| crystal | symmetry | method | stiffness coefficient c44 [GPa] |
|---|---|---|---|
| LaGeSeO6 | P312 | ML-r²SCAN | 56.1 |